- CaTa on SiO2: ML-DFT-r2SCAN (remark: a learned potential made the glass; this method failed a lab check) metal gate effective work function 2.96 eV
- Ac5La5Fe2N12 (actinium lanthanum iron nitride) in P1, (112) face, from the bulk band edges: ML-DFT-HSE06 ionization energy 2.83 eV
- HgGa4Sb4S in R3m, point defect V_{S}^0, sulfur-rich environment: ML-r2SCAN+rVV10 defect formation energy 2.14 eV
- amorphous SiO2/HfO2 with an oxide layer of 50% P and 50% W: ML-DFT-r2SCAN (remark: a learned potential made the glass; this method failed a lab check; the HfO2 is largely crystalline) ΔVT -0.353 V
- amorphous SiO2/HfO2 interface modified by an oxide layer of 75 at.% Ho and 25 at.% W on a cation basis: ML-DFT-r2SCAN (remark: a learned potential made the glass; this method failed a lab check; the HfO2 is largely crystalline) ΔVT -0.231 V
- MoP3O9 in Cc: ML-r2SCAN+U CBM effective mass 0.83 m_0
- Co2RuGa in F-43m: ML-DFT-r2SCAN ΔHf -0.10 eV per atom
- RaIrO5 (radium iridium oxide) in P-1: ML-DFT-HSE06 ion-clamped dielectric constant 6.85
- spinel Er2CdS4, point defect S_{i}: ML-r2SCAN+rVV10 with HSE06 band edges (remark: further charges may be stable; 4f levels left out) ε(+1/0) − Ev 0.47 eV
- Ga5C3N in P63mc: ML-DFT-HSE06 ΔHf 0.10 eV per atom
- Sc-Au-Ta compound Sc3Au4Ta4 in Immm, point defect V_{Ta}^0, tantalum-rich environment: ML-DFT-r2SCAN defect formation energy 1.88 eV
- FrLiGaPbO4 in C2/m: ML-DD-RSH-CAM with spin-orbit coupling predicted band gap 3.49 eV
- Hf–Si–Zr–Al–O glass (20.2 at.% Hf, 6.4 at.% Si, 5.4 at.% Zr, 1.7 at.% Al and 66.4 at.% O): ML-r2SCAN with HSE06's shift (remark: a learned potential made the glass; this method failed a lab check) predicted optical band gap (Tauc) 5.50 eV
- Ti3GaSb3O10 in P3m1, T = 300 K: ML-r2SCAN+U isotopically pure lattice thermal conductivity 4.4 W/mK
- NaPr3Mg2Be4Ag2Se12 in P1: ML-DFT-HSE06 (remark: 4f levels left out) predicted band gap 2.49 eV
- Ti2Ga3 on CdSe(0001): ML-r2SCAN with HSE06 band edges (remark: this method failed a lab check) n-type Schottky barrier -0.48 eV